ThZr3O8 in P2/c, #13; ML-HSE06; static εr: 23